# Values estimated by a neural network

Crystal & Space group & Case & Method & Result \\
\hline
monoclinic NiMoO$_{4}$ & C2/m, #12 & - & ML-hybrid DFT (HSE06) & estimated band gap 4.0 eV \\
tetragonal SrMgPt$_{2}$Ga & I$\bar{4}$m2, #119 & (001) surface & ML-DFT (r2SCAN) & work function 2.4 eV \\
orthorhombic Ba$_{2}$SrIn$_{3}$ & Cmmm, #65 & (110) surface & ML-DFT (r2SCAN) & surface energy 0.5 J/m² \\
tetragonal Li$_{2}$YNpF$_{8}$ & I$\bar{4}$, #82 & - & ML-DFT (r2SCAN) & shear modulus 31 GPa \\